Estimated by a model fitted to DFT

estimated r²SCAN+rVV10 run on Pm-3m YMg(110) on R-3m Ba3Nb2O8(0001) (remark: this method failed a lab check: work of separation) finished: work of separation = 0.98 J/m²
estimated r²SCAN+rVV10 run on R-3m PtCoO2(0001) on R-3m LiPb(10-11) finished: work of separation = 3.88 J/m²